Predictions of a model fitted to DFT for known or invented materials (not calculations):

- a-Hf₀.₅₅Si₀.₂₅Al₀.₂O₁.₅₅₂N₀.₂₃₂: ML-r2SCAN (remark: a learned potential made the glass) static relative permittivity εr 13.4
- a-(Ta₂O₅)₀.₃₁(Nb₂O₅)₀.₂₄(TiO₂)₀.₄₅: ML-r2SCAN (remark: a learned potential made the glass) static relative permittivity εr 23.0
- a-Si₄₉H₅₁ (at.%, density 2.102 g/cm³): ML-r2SCAN (remark: a learned potential made the glass) static relative permittivity εr 11.0
- a-(MgO)₀.₅₄₅(TiO₂)₀.₃₈₅(B₂O₃)₀.₀₇: ML-r2SCAN (remark: a learned potential made the glass) static relative permittivity εr 15.0
- amorphous Si84Y11Al5 oxide: ML-r2SCAN (remark: a learned potential made the glass) static relative permittivity εr 5.04
- a-(TiO₂)₀.₈₈₁(PbO)₀.₀₈₃(B₂O₃)₀.₀₃₆: ML-r2SCAN (remark: a learned potential made the glass) static relative permittivity εr 29.8
- a-Mg₀.₅₂Al₀.₃₈Sc₀.₁O₀.₇₅₅N₀.₃₂₃: ML-r2SCAN (remark: a learned potential made the glass) static relative permittivity εr 11.1
- a-(La₂O₃)₀.₉₁(Nb₂O₅)₀.₀₉: ML-r2SCAN (remark: a learned potential made the glass) static relative permittivity εr 26.7
- a-Ti₀.₈₁Y₀.₁Al₀.₀₉O₁.₁₁₇N₀.₅₂₆: ML-r2SCAN (remark: a learned potential made the glass) static relative permittivity εr 30.8
- a-(Al₂O₃)₀.₉₇(Ta₂O₅)₀.₀₃: ML-r2SCAN (remark: a learned potential made the glass) static relative permittivity εr 8.8
- a-(Al₂O₃)₀.₂₁₈(SiO₂)₀.₃₅₄(SnO₂)₀.₂₈₆(Ga₂O₃)₀.₁₄₃: ML-r2SCAN (remark: a learned potential made the glass) static relative permittivity εr 8.8
- amorphous Ni49P30B13Li8 oxide: ML-r2SCAN (remark: a learned potential made the glass) static relative permittivity εr 7.48
- a-(TiO₂)₀.₆₈(GeO₂)₀.₃₂: ML-r2SCAN (remark: a learned potential made the glass) static relative permittivity εr 18.0
- a-Ge₂₀Se₄₉S₃₁: ML-r2SCAN (remark: a learned potential made the glass) static relative permittivity εr 6.58
- a-(In₂O₃)₀.₅₂(SnO₂)₀.₄(Al₂O₃)₀.₀₈: ML-r2SCAN (remark: a learned potential made the glass) static relative permittivity εr 15.2
- a-In₂₅Ge₃₆Sb₈Te₃₁: ML-r2SCAN (remark: a learned potential made the glass) static relative permittivity εr 31.2
- a-(P₂O₅)₀.₆₈₁(SiO₂)₀.₂₇₆(Al₂O₃)₀.₀₄₃: ML-r2SCAN (remark: a learned potential made the glass) static relative permittivity εr 4.70
- a-(SiO₂)₀.₅₉₇(Al₂O₃)₀.₂₉₉(ZrO₂)₀.₁₀₄: ML-r2SCAN (remark: a learned potential made the glass) static relative permittivity εr 6.48
- a-(HfO₂)₀.₈₆₂(BaO)₀.₁₁₃(Al₂O₃)₀.₀₂₆: ML-r2SCAN (remark: a learned potential made the glass) static relative permittivity εr 17.4
- amorphous Si46Ge17As37: ML-r2SCAN (remark: a learned potential made the glass) static relative permittivity εr 15.2
- amorphous Ge34Se61Te5: ML-r2SCAN (remark: a learned potential made the glass) static relative permittivity εr 9.4
- a-(Al₂O₃)₀.₃₂₆(HfO₂)₀.₅₅₁(Ta₂O₅)₀.₁₂₃: ML-r2SCAN (remark: a learned potential made the glass) static relative permittivity εr 14.4
- a-(Ta₂O₅)₀.₆₃(Sc₂O₃)₀.₃₇: ML-r2SCAN (remark: a learned potential made the glass) static relative permittivity εr 19.4
- a-(HfO₂)₀.₄₆₄(SiO₂)₀.₄₃₁(Y₂O₃)₀.₁₀₅: ML-r2SCAN (remark: a learned potential made the glass) static relative permittivity εr 11.8
- a-(TiO₂)₀.₅₂₄(Ta₂O₅)₀.₁₉(ZrO₂)₀.₂₀₂(HfO₂)₀.₀₈₃: ML-r2SCAN (remark: a learned potential made the glass) static relative permittivity εr 23.7
- a-(SnO₂)₀.₈₅(SiO₂)₀.₁₅: ML-r2SCAN (remark: a learned potential made the glass) static relative permittivity εr 13.1
- a-Ge₂₇Sb₃₂Se₄₁: ML-r2SCAN (remark: a learned potential made the glass) static relative permittivity εr 26.2
- a-(PbO)₀.₅₅(SiO₂)₀.₄₅: ML-r2SCAN (remark: a learned potential made the glass) static relative permittivity εr 13.3
- a-(In₂O₃)₀.₃₆₁(SiO₂)₀.₆₃₉: ML-r2SCAN (remark: a learned potential made the glass) static relative permittivity εr 9.7
- a-(HfO₂)₀.₄₆₇(TiO₂)₀.₄₂₂(Y₂O₃)₀.₁₁₁: ML-r2SCAN (remark: a learned potential made the glass) static relative permittivity εr 22.3
- a-Ga₂₉Si₁₀Se₂₉S₃₂: ML-r2SCAN (remark: a learned potential made the glass) static relative permittivity εr 9.4
- a-(HfO₂)₀.₉₁₈(SiO₂)₀.₀₆₁(Al₂O₃)₀.₀₂: ML-r2SCAN (remark: a learned potential made the glass) static relative permittivity εr 17.7